Rough figures, taken from calculations and perturbed at random

crystal; space group; system; functional; remark; result
zinc-blende AlAs; -; complex of beryllium replacing an aluminum atom and carbon substituting for arsenic; approximate HSE06; -; binding energy of the complex formed via Be_Al(-1) + C_As(-1) + h⁺ → Be_Al–C_As(-1) -0.49 eV
silicon; -; complex of Se on the Si site and Te at a Si site; approximate HSE06; -; transition level above valence band (+1/0) 1.56 eV
wurtzite GaN; -; nearest-neighbor pair of Sc substituting for Ga and In substituting for Ga; approximate HSE06; -; binding energy (positive if they attract) (Fermi level at the valence band's top) 0.34 eV
bixbyite In2O3; -; F interstitial beside a N_O substitution; approximate HSE06; "N_O–F_i(+1) can rearrange into a lower defect; the host may rearrange around N_O–F_i(+1); N_O–F_i can rearrange into a lower defect; F_i can rearrange into a lower defect"; pair binding energy for a Fermi level at mid-gap 0.52 eV
periclase (MgO); -; complex of Al substituting for Mg and a H interstitial; approximate HSE06; -; binding energy for all-neutral constituents 3.1 eV
monoclinic HfO2; -; nearest-neighbor pair of S at an O site and a Ca_Hf substitution; approximate HSE06; -; energy released by the reaction Ca_Hf(-2) + S_O(0) → Ca_Hf–S_O(-2) 0.06 eV
rhombohedral LaAlO3; -; nearest-neighbour pair of Ca on the La sublattice and Hf occupying one Al site; approximate HSE06; -; equilibrium binding energy at the valence band's top 0.44 eV
garnet Y3Al5O12; -; Ni(i) in the +2 charge state, unpaired electrons: 2; approximate r2SCAN; -; migration enthalpy (in all three dimensions) 0.95 eV
4H-SiC; -; complex of boron replacing a carbon atom and boron substituting for silicon; approximate HSE06; -; binding energy when E_F lies at the valence band's top 1.54 eV
theta-Al2O3; -; substitutional Ga on the Al site in the first coordination shell of one F atom in place of a host O atom; approximate HSE06; -; transition level above valence band (+1/-1) 4.76 eV
zinc-blende GaAs; -; nearest-neighbour configuration of Zn at a site normally held by Ga and Li at an interstitial site; approximate HSE06; -; E_B (neutral) 1.61 eV
α-quartz SiO2; -; Al on Si's site next to Mg on Si's site; approximate HSE06; "the host may rearrange around Al_Si–Mg_Si(0); the host may rearrange around Mg_Si(0)"; neutral-state association energy 2.21 eV
cubic BAs; -; beryllium in place of one boron atom next to carbon substituting for arsenic; approximate HSE06; -; charge-conserving binding energy for Be_B(-1) + C_As(-1) + h⁺ → Be_B–C_As(-1) 0.23 eV
β-Ga2O3; -; Mg substituting for Ga directly beside the Al-on-Ga substitution; approximate HSE06; -; binding energy, neutral complex from neutral partners -0.11 eV
La2O3; P-3m1; interstitial Na carrying total charge +1, hexagonal; approximate r2SCAN; -; rate-limiting migration barrier (within the (0 0 1) plane) 1.35 eV
Hf0.5Zr0.5O2 in hafnia's polar orthorhombic form, with Hf and Zr in alternate (001) planes; -; Ta_Hf-H_i pair; approximate HSE06; "some electrons of Ta_Hf–H_i(-5) may be the host's own; Ta_Hf–H_i(-5) may not be converged; some electrons of Ta_Hf–H_i(-6) may be the host's own; Ta_Hf–H_i(-6) may not be converged; the host may rearrange around Ta_Hf–H_i(-6)"; location of ε(-5/-6) above the valence band edge 5.24 eV
wurtzite AlN; -; B at a site normally held by Al and B occupying one Al site side by side; approximate HSE06; -; binding energy in the neutral charge state -0.25 eV
bulk hexagonal BN; -; N substituting for B beside Mg substituting for B; approximate HSE06; -; energy of the 0/-1 transition above the valence band top 3.7 eV